Surrogate-model predictions (not first-principles results).

With ML-r2SCAN meta-GGA, we obtain for Pb<sub>2</sub>Ag<sub>5</sub>Cd<sub>5</sub> (space group #12) a ρ(300 K) of 16 μΩ·cm.

Calculations on BiSn (space group #63) with ML-r2SCAN meta-GGA yield a ρ(300 K) of 24 μΩ·cm.

With ML-r2SCAN meta-GGA, we obtain for AgIn2 (space group C2/c) a ρ(300 K) of 12 μΩ·cm.

With ML-r2SCAN meta-GGA, we obtain for Mg10AlBi3Pt3 (space group P-43m, No. 215) a ρ(300 K) of 43 μΩ·cm.

Calculations on Li<sub>6</sub>SnP (space group #123) with ML-r2SCAN meta-GGA yield a ρ(300 K) of 25 μΩ·cm.

Calculations on Ta<sub>2</sub>TiMnCoB<sub>3</sub> (space group #160) with ML-r2SCAN meta-GGA yield a ρ(300 K) of 44 μΩ·cm.

With ML-DFT (PBEsol), we obtain for TaMnCo4 (space group P3m1) a ρ(300 K) of 55 μΩ·cm.

Calculations on Be<sub>2</sub>Zn<sub>6</sub>InNiSn (space group #62) with ML-r2SCAN meta-GGA yield a ρ(300 K) of 21 μΩ·cm.

Calculations on Ca5Zr10Ga4Ni6 (space group P21/m) with ML-r2SCAN meta-GGA yield a ρ(300 K) of 160 μΩ·cm.

Calculations on Hf<sub>3</sub>ZnBe<sub>3</sub>B<sub>2</sub> (space group #189) with ML-r2SCAN meta-GGA yield a ρ(300 K) of 30 μΩ·cm.

With ML-r2SCAN meta-GGA, we obtain for Sc<sub>4</sub>Pb<sub>2</sub>CN (space group #19) a ρ(300 K) of 38 μΩ·cm.

Calculations on InGaCuSi<sub>2</sub>Ge (space group #69) with ML-r2SCAN meta-GGA yield a ρ(300 K) of 21 μΩ·cm.

With ML-r2SCAN meta-GGA, we obtain for MgIn<sub>6</sub>Bi (space group #12) a ρ(300 K) of 29 μΩ·cm.

With ML-PBEsol+SOC, we obtain for U<sub>2</sub>MoPd<sub>2</sub>Se<sub>3</sub> (space group #227) a ρ(300 K) of 170 μΩ·cm.

Calculations on VCuSb (space group #129) with ML-DFT (PBEsol) yield a ρ(300 K) of 32 μΩ·cm.

With ML-r2SCAN meta-GGA, we obtain for RuIrTe<sub>4</sub> (space group #10) a ρ(300 K) of 48 μΩ·cm.